A fitted model's guesses for known or invented materials.

Calculations on ScIr4Al3 in P-1 with ML-r2SCAN yield a Young's modulus of 280 GPa.
Calculations on Ba2MgHfS5 in Cmc2_1 with ML-r2SCAN+rVV10 and r2SCAN yield a size of hydrostatic d of 8.54 pC/N.
Calculations on K2CuRbCl6 in Fm-3m with ML-HSEsol yield an estimated band gap with spin-orbit coupling of 1.59 eV.
With ML-r2SCAN, we obtain for Mg4BiRu5Au4 in P4/mmm a reflectance (633 nm) of 58.9 %.